Machine-learning estimates, not calculations

ferroelectric orthorhombic hafnium dioxide, lithium–iron complex (Li_i–Fe_Hf) / estimated HSE06 / binding energy for Fe_Hf^+ + Li_i^+ + h⁺ ⇌ (Fe_Hf-Li_i)^3+ (energy released on pairing) 0.02 eV
4H-carborundum, pair made of vanadium at an interstitial site and beryllium replacing silicon / surrogate HSE06 / binding energy for Be_Si^- + vanadium_i^2+ ⇌ (Be_Si-vanadium_i)^+ (energy released on pairing) 3.71 eV
alpha-aluminium oxide (space group R-3c, #167), copper–aluminum complex (Cu_i–Al_i) / ML-estimated HSE06 (remark: shallow levels aren't counted) / (4+/2+) transition level above the valence band 5.06 eV